Estimated by a model fitted to DFT

estimated HSE06 gives a complex of an aluminum vacancy and interstitial beryllium in α-Al2O3 in R-3c (remark: shallow levels aren't counted) a +2/+1 level, VBM-referenced of 0.43 eV.
surrogate HSE06 predicts that Sn at a site normally held by Cu and the Hf-on-Cu substitution on neighbouring sites in cuprite Cu2O (remark: shallow levels aren't counted) has a transition level for +1/0 relative to the VBM of 1.19 eV.
surrogate HSE06 gives the nearest-neighbour configuration of an interstitial N atom and S substituting for O in rock-salt MgO (remark: shallow levels aren't counted) a transition level above valence band (0/-1) of 3.18 eV.
ML-estimated HSE06 predicts that the Mn-on-Al substitution as a nearest neighbour of the Mo_Al substitutional defect in wurtzite AlN in P63mc (remark: shallow levels aren't counted) has a transition level above valence band (+1/0) of 2.35 eV.